{"compound": "CaSnO3/Ca0.5Pb0.5Hf0.5Ge0.5O3 heterostructure, pseudomorphic on KTaO3(001)", "method": "an ML model of a dielectric-dependent hybrid + spin-orbit coupling", "remark": "this method failed a lab check", "conduction band offset (second layer relative to the first layer) [eV]": 1.35}
{"compound": "β-Al0.5In0.25Ga1.25O3/β-Al1.5In0.25Ga0.25O3 heterostructure, pseudomorphic on β-Al1.5In0.5O3(010)", "method": "an ML model of a dielectric-dependent hybrid + spin-orbit coupling", "remark": "this method failed a lab check", "conduction band offset (second layer relative to the first layer) [eV]": 0.75}
{"compound": "La0.5Y0.5Al0.25Ga0.75O3/Bi0.5La0.5ScO3 heterostructure, pseudomorphic on La0.5Bi0.5ScO3(001)", "method": "an ML model of a dielectric-dependent hybrid + spin-orbit coupling", "remark": "this method failed a lab check", "conduction band offset (second layer relative to the first layer) [eV]": -1.09}
{"compound": "NaTaO3/CaHf0.5Ti0.5O3 on Ba0.5Pb0.5SnO3(001)", "method": "an ML model of a dielectric-dependent hybrid + spin-orbit coupling", "remark": "this method failed a lab check", "conduction band offset (second layer relative to the first layer) [eV]": 0.54}
{"compound": "BaTiO3/Bi0.5La0.5InO3 heterostructure, pseudomorphic on Sr0.5Pb0.5Sn0.25Ti0.75O3(001)", "method": "an ML model of a dielectric-dependent hybrid + spin-orbit coupling", "remark": "this method failed a lab check", "conduction band offset (second layer relative to the first layer) [eV]": 1.42}
{"compound": "La0.5Bi0.5ScO3/BiInO3 on La0.5Bi0.5ScO3(001)", "method": "an ML model of a dielectric-dependent hybrid + spin-orbit coupling", "remark": "this method failed a lab check", "conduction band offset (second layer relative to the first layer) [eV]": -0.21}
{"compound": "β-Al0.5In0.25Ga1.25O3/β-In0.25Al0.75GaO3 heterostructure, pseudomorphic on β-Al0.5Ga1.5O3(001)", "method": "an ML model of a dielectric-dependent hybrid + spin-orbit coupling", "remark": "this method failed a lab check", "conduction band offset (second layer relative to the first layer) [eV]": 0.25}
{"compound": "β-Al0.5Ga1.5O3/β-Al0.75In0.25GaO3 on β-Ga2O3(010)", "method": "an ML model of a dielectric-dependent hybrid + spin-orbit coupling", "remark": "this method failed a lab check", "conduction band offset (second layer relative to the first layer) [eV]": 0.04}
{"compound": "CaTiO3/YAlO3 heterostructure, pseudomorphic on LSAT(001)", "method": "an ML model of a dielectric-dependent hybrid + spin-orbit coupling", "remark": "this method failed a lab check", "conduction band offset (second layer relative to the first layer) [eV]": 2.99}
{"compound": "β-Al1.5In0.25Ga0.25O3/β-In0.25Al0.75GaO3 heterostructure, pseudomorphic on β-In0.5Ga1.5O3(001)", "method": "an ML model of a dielectric-dependent hybrid + spin-orbit coupling", "remark": "this method failed a lab check", "conduction band offset (second layer relative to the first layer) [eV]": -0.41}
{"compound": "LaLuO3/PbTiO3 heterostructure, pseudomorphic on K0.5Na0.5NbO3(001)", "method": "an ML model of a dielectric-dependent hybrid + spin-orbit coupling", "remark": "this method failed a lab check", "conduction band offset (second layer relative to the first layer) [eV]": -3.54}
{"compound": "LaLu0.25Sc0.75O3/SrTi0.25Zr0.75O3 heterostructure, pseudomorphic on GdScO3(001)", "method": "an ML model of a dielectric-dependent hybrid + spin-orbit coupling", "remark": "this method failed a lab check", "conduction band offset (second layer relative to the first layer) [eV]": -1.95}
{"compound": "K0.5Ag0.5NbO3/LaScO3 on AgNbO3(001)", "method": "an ML model of a dielectric-dependent hybrid + spin-orbit coupling", "remark": "this method failed a lab check", "conduction band offset (second layer relative to the first layer) [eV]": 3.24}
{"compound": "β-In0.25Ga1.75O3/β-Al1.25Ga0.75O3 on β-Al0.75In0.25GaO3(010)", "method": "an ML model of a dielectric-dependent hybrid + spin-orbit coupling", "remark": "this method failed a lab check", "conduction band offset (second layer relative to the first layer) [eV]": 1.53}
{"compound": "BiAl0.25Sc0.75O3/AgTaO3 on Ba0.5Sr0.5TiO3(001)", "method": "an ML model of a dielectric-dependent hybrid + spin-orbit coupling", "remark": "this method failed a lab check", "conduction band offset (second layer relative to the first layer) [eV]": -0.33}
{"compound": "SrSn0.75Zr0.25O3/LaSc0.75Ga0.25O3 heterostructure, pseudomorphic on PrScO3(001)", "method": "an ML model of a dielectric-dependent hybrid + spin-orbit coupling", "remark": "this method failed a lab check", "conduction band offset (second layer relative to the first layer) [eV]": 1.56}
{"compound": "BaTiO3/PbZrO3 on K0.5Ag0.5NbO3(001)", "method": "an ML model of a dielectric-dependent hybrid + spin-orbit coupling", "remark": "this method failed a lab check", "conduction band offset (second layer relative to the first layer) [eV]": 0.59}
{"compound": "β-Al0.5In0.5GaO3/β-Al0.75Ga1.25O3 on β-Ga2O3(−201)", "method": "an ML model of a dielectric-dependent hybrid + spin-orbit coupling", "remark": "this method failed a lab check", "conduction band offset (second layer relative to the first layer) [eV]": 0.48}
{"compound": "β-AlGaO3/β-Ga1.75In0.25O3 heterostructure, pseudomorphic on β-Al0.25Ga1.75O3(001)", "method": "an ML model of a dielectric-dependent hybrid + spin-orbit coupling", "remark": "this method failed a lab check", "conduction band offset (second layer relative to the first layer) [eV]": -1.11}
{"compound": "KSbO3/BaTiO3 heterostructure, pseudomorphic on SrZr0.5Hf0.5O3(001)", "method": "an ML model of a dielectric-dependent hybrid + spin-orbit coupling", "remark": "this method failed a lab check", "conduction band offset (second layer relative to the first layer) [eV]": 2.16}
{"compound": "β-Ga0.5Al1.5O3/β-Ga0.75Al1.25O3 heterostructure, pseudomorphic on β-Al0.5Ga1.5O3(010)", "method": "an ML model of a dielectric-dependent hybrid + spin-orbit coupling", "remark": "this method failed a lab check", "conduction band offset (second layer relative to the first layer) [eV]": -0.19}
{"compound": "KTaO3/SrSn0.75Zr0.25O3 heterostructure, pseudomorphic on SrTiO3(001)", "method": "an ML model of a dielectric-dependent hybrid + spin-orbit coupling", "remark": "this method failed a lab check", "conduction band offset (second layer relative to the first layer) [eV]": 1.57}
{"compound": "PbZr0.5Hf0.5O3/Ba0.5Pb0.5SnO3 on PbSnO3(001)", "method": "an ML model of a dielectric-dependent hybrid + spin-orbit coupling", "remark": "this method failed a lab check", "conduction band offset (second layer relative to the first layer) [eV]": -1.25}
{"compound": "β-AlGaO3/β-Ga2O3 heterostructure, pseudomorphic on β-AlIn0.25Ga0.75O3(−201)", "method": "an ML model of a dielectric-dependent hybrid + spin-orbit coupling", "remark": "this method failed a lab check", "conduction band offset (second layer relative to the first layer) [eV]": -0.84}
{"compound": "KNbO3/KSbO3 heterostructure, pseudomorphic on SrTiO3(001)", "method": "an ML model of a dielectric-dependent hybrid + spin-orbit coupling", "remark": "this method failed a lab check", "conduction band offset (second layer relative to the first layer) [eV]": -1.83}
{"compound": "β-AlSc0.75In0.25O3/β-AlGa0.5In0.5O3 heterostructure, pseudomorphic on β-Ga2O3(010)", "method": "an ML model of a dielectric-dependent hybrid + spin-orbit coupling", "remark": "this method failed a lab check", "conduction band offset (second layer relative to the first layer) [eV]": -1.45}
{"compound": "BaGe0.5Hf0.5O3/RbTaO3 heterostructure, pseudomorphic on SrTiO3(001)", "method": "an ML model of a dielectric-dependent hybrid + spin-orbit coupling", "remark": "this method failed a lab check", "conduction band offset (second layer relative to the first layer) [eV]": -2.69}
{"compound": "Sr0.5Pb0.5HfO3/BaTiO3 on SrZr0.5Hf0.5O3(001)", "method": "an ML model of a dielectric-dependent hybrid + spin-orbit coupling", "remark": "this method failed a lab check", "conduction band offset (second layer relative to the first layer) [eV]": -1.62}
{"compound": "Y0.5Bi0.5Al0.25In0.75O3/NaNbO3 heterostructure, pseudomorphic on KTaO3(001)", "method": "an ML model of a dielectric-dependent hybrid + spin-orbit coupling", "remark": "this method failed a lab check", "conduction band offset (second layer relative to the first layer) [eV]": -1.66}
{"compound": "Pb0.5Sr0.5SnO3/BiYO3 heterostructure, pseudomorphic on SrTiO3(001)", "method": "an ML model of a dielectric-dependent hybrid + spin-orbit coupling", "remark": "this method failed a lab check", "conduction band offset (second layer relative to the first layer) [eV]": 0.84}
{"compound": "β-Ga1.5In0.5O3/β-Al0.25In0.25Ga1.5O3 heterostructure, pseudomorphic on β-AlGaO3(−201)", "method": "an ML model of a dielectric-dependent hybrid + spin-orbit coupling", "remark": "this method failed a lab check", "conduction band offset (second layer relative to the first layer) [eV]": 0.32}
{"compound": "Sr0.5Ca0.5ZrO3/AgSbO3 on NdGaO3(001)", "method": "an ML model of a dielectric-dependent hybrid + spin-orbit coupling", "remark": "this method failed a lab check", "conduction band offset (second layer relative to the first layer) [eV]": -3.83}